These calculated values have been blurred a little, so none is exact.

Q: What is the approximate r2SCAN+rVV10 with HSE06 band edges valence band lineup (bottom layer measured from the top layer) for YOI on LaOBr (remark: this method failed a lab check: barrier for holes)? A: -0.9 eV.
Based on approximate r2SCAN+rVV10 with HSE06 band edges, the valence band lineup (bottom layer measured from the top layer) for 1L-PtSTe/1L-MoxW1−xS2 (x = 0.75) (remark: this method failed a lab check: barrier for holes) is estimated at -1.38 eV.
Applied to 1L-SnSe/1L-ZnPS3 (remark: this method failed a lab check: barrier for holes), approximate r2SCAN+rVV10 with HSE06 band edges gives the valence band lineup (bottom layer measured from the top layer) as about -2.03 eV.
For a system consisting of 1L-LaOI/1L-ZrNCl (remark: this method failed a lab check: barrier for holes), the approximate r2SCAN+rVV10 with HSE06 band edges valence band lineup (bottom layer measured from the top layer) is about -0.54 eV.
Approximate r2SCAN+rVV10 with HSE06 band edges predicts the valence band lineup (bottom layer measured from the top layer) for 1L-WSTe/1L-WSeS (remark: this method failed a lab check: barrier for holes) to be about -0.9 eV.
Evaluating the valence band lineup (bottom layer measured from the top layer) for 1L-Mg(OH)2/1L-MoSi2N4 (remark: this method failed a lab check: barrier for holes) with approximate r2SCAN+rVV10 with HSE06 band edges gives about -0.21 eV.
As for 1L-PbI2/1L-In2Se3-up (remark: this method failed a lab check: barrier for holes), the valence band lineup (bottom layer measured from the top layer) with approximate r2SCAN+rVV10 with HSE06 band edges comes out at about 0.60 eV.
With approximate r2SCAN+rVV10 with HSE06 band edges, the valence band lineup (bottom layer measured from the top layer) for 1L-YOBr/1L-BiOCl (remark: this method failed a lab check: barrier for holes) is about -0.02 eV.
Density functional theory with approximate r2SCAN+rVV10 with HSE06 band edges puts the valence band lineup (bottom layer measured from the top layer) for In2Se3-oct on TiNBr (remark: this method failed a lab check: barrier for holes) at about -0.5 eV.
Going by approximate r2SCAN+rVV10 with HSE06 band edges, the valence band lineup (bottom layer measured from the top layer) for 1L-PtSTe/1L-TiNBr (remark: unreliable, as it has next to no gap; this method failed a lab check: barrier for holes) should be about -1.5 eV.
The approximate r2SCAN+rVV10 with HSE06 band edges valence band lineup (bottom layer measured from the top layer) for PtTe2 on PtSeS (remark: unreliable, as it has next to no gap; this method failed a lab check: barrier for holes) is -2.27 eV.
What does approximate r2SCAN+rVV10 with HSE06 band edges give for the valence band lineup (bottom layer measured from the top layer) of PdSe2 on MoTeS (remark: this method failed a lab check: barrier for holes)? -0.21 eV.
